Q: What does ML-DFT-r2SCAN give for BaGe3 (P2)?
A: The lateral contraction ratio ν is 0.243.

Task: estimate the ML-DFT-r2SCAN result for Ta10Nb2Fe5Co3 (I-42m) (remark: probably metallic, and in good metals electrons carry most of the heat).
Answer: amorphous limit of the lattice thermal conductivity 0.90 W/m·K